Surrogate-model predictions for possibly hypothetical materials (not calculations).

ML-r2SCAN+rVV10 with HSE06 band edges run on film of rhombohedral BaTiF6(11-20) on trigonal CaZn2As2(0001) finished: valence-band offset (BaTiF6 minus CaZn2As2) = -6.22 eV
ML-r2SCAN+rVV10 with HSE06 band edges run on film of hexagonal MoTe2(0001) on orthorhombic Sr2PdO3(101) finished: valence-band offset (MoTe2 minus Sr2PdO3) = -0.15 eV
ML-r2SCAN+rVV10 run on cubic Si(111) on a hexagonal CuS(0001) substrate (remark: this method failed a lab check) finished: W_sep = 2.09 J m-2
ML-r2SCAN+rVV10 with HSE06 band edges run on orthorhombic F3MoO2Tl (space group Imma), oxygen monovacancy, at the allowed chemical potentials that minimize its formation energy (remark: further charges may be stable) finished: midgap formation energy = 0.61 eV
ML-r2SCAN+rVV10 with HSE06 band edges run on film of cubic AgBr(111) on hexagonal GaS(0001) finished: valence-band offset (AgBr minus GaS) = 0.52 eV
ML-r2SCAN+rVV10 with HSE06 band edges run on monoclinic BFS (space group P2_1/m), fluorine on the sulfur site (remark: further charges may be stable) finished: (0/+1) CTL above the VBM = 1.79 eV
ML-r2SCAN meta-GGA run on rhombohedral Ni3Y (space group R3m) finished: elastic shear modulus = 57 GPa
ML-r2SCAN meta-GGA run on a-SiO2/cesium oxide/a-HfO2 heterostructure with an interlayer cation sheet density of 3.6×10¹⁴ cm⁻² (remark: a learned potential made the glass; this method failed a lab check; the HfO2 is largely crystalline) finished: shift in threshold voltage = -2.185 V
ML-r2SCAN meta-GGA run on Ta3Re on amorphous SiO2 (remark: a learned potential made the glass) finished: unrelaxed interfacial separation energy per unit area = 2.50 J m-2
ML-r2SCAN meta-GGA run on monoclinic Hf2MnO6Zn (space group C2/c) finished: me* = 0.57 m₀
ML-r2SCAN meta-GGA run on tetragonal AuMgNSm2 (space group P4/mmm) finished: elastic shear modulus = 51 GPa
ML-r2SCAN meta-GGA run on rhombohedral Ba3PPd2 (space group R-3c) finished: elastic shear modulus = 13.3 GPa